Estimates, from a fitted model

Columns: ML-estimated melting temperature [kelvin]; ML-estimated formation enthalpy [eV/atom]; ML-estimated characteristic Debye temperature [K]; ML-estimated heat conductivity [W m⁻¹ K⁻¹]; ML-estimated volume per atom V₀ [Å³]
Ce2Mn3Sb8O25: 1600, -2.05, 456, 3.88, 12.6
RbAgSe: 1100, -0.79, 176, 0.88, 28
RbGd2SiGe: 1500, -0.64, 219, 1.46, 29
HfNiF6: 1300, -3.34, 323, 3.26, 14.5
Cs3P: 750, -0.39, 108, 0.492, 43
Ba3Sr2Si2N6: 1600, -1.15, 296, 1.60, 17.9
NiAl4: 1100, -0.32, 488, 39.5, 15.3
PdWO4 [Cmmm]: 1400, -1.64, 317, 8.8, 12.2
PrGdO3: 2400, -3.76, 388, 2.11, 15.1
Yb4Er6Cu4O19: 2100, -3.13, 373, 3.71, 12.3
HoS0.9108Se0.0792O0.006: 2500, -2.26, 266, 21.6, 21
RbNaO: 960, -1.31, 264, 1.65, 18.8